The ML-estimated static dielectric constant of AlBa2O6Ta, for what it's worth, is 16.8.